Calculated results with some random noise added

C-type Y2O3, Ca replacing an Y atom next to an O vacancy
functional: approximate HSE06
binding energy (positive if they attract) (Ca_Y(-1) + v_O(+1) → Ca_Y–v_O(0)): 0.6 eV

monoclinic HfO2 (P21/c), single Lu atom replacing Hf with the N_O substitutional defect as its nearest neighbour
functional: approximate HSE06
binding energy (positive if they attract) (Fermi level at mid-gap): -0.46 eV

wurtzite GaN (P63mc), Cd in place of one Ga atom paired with Mg in place of one Ga atom
functional: approximate HSE06
energy released by the reaction Cd_Ga(0) + Mg_Ga(0) → Cd_Ga–Mg_Ga(0): 0.48 eV

MoS2 (P63/mmc), migration of interstitial Cu, bulk 2H, charge +1
functional: approximate r2SCAN
long-range migration barrier (within the (0 0 1) plane): 0.35 eV

wurtzite ZnO (P63mc), nearest-neighbour pair of a single Li interstitial and N substituting for O
functional: approximate HSE06
binding energy of the neutral pair: 1.79 eV

HfZrO4 (Pc), La substituting for Hf, an ordered alloy
functional: approximate HSE06
transition level for 0/-1 relative to the VBM: 1 eV

bulk 2H-WS2, V_S-V_S pair
functional: approximate HSE06
binding energy for E_F pinned at the valence band's top: 0.43 eV

MgO (Fm-3m), lithium substituting for magnesium paired with a nitrogen atom occupying an oxygen site
functional: approximate HSE06
energy lowering upon pairing, Li_Mg(0) + N_O(+3) → Li_Mg–N_O(+3): 3.96 eV

alpha-quartz SiO2, Ge on Si's site next to interstitial K
functional: approximate HSE06
binding energy with pair and constituents neutral: 1.77 eV

beta-Ga2O3, In substituting for Ga next to S replacing an O atom
functional: approximate HSE06
binding energy (positive if they attract) (between neutral defects): -0.36 eV

cubic BN, nearest-neighbor pair of O at a N site and a C atom occupying a B site
functional: approximate HSE06
binding energy associated with C_B(+1) + O_N(+1) → C_B–O_N(+2): -1.54 eV

Al2O3 (R-3c), -2 state of C_i, corundum
functional: approximate r2SCAN
energy barrier for diffusion (excluding formation) (in all three dimensions): 2.04 eV